According to ML-r2SCAN meta-GGA, Ti3CAsN (space group P-3m1, No. 164) has an energy of formation of -1.29 eV/atom.